a Rh (111) contact to single-layer phosphorene was studied in ML-r2SCAN+rVV10, where its unrelaxed work of separation W_sep equals 3.8 J m⁻².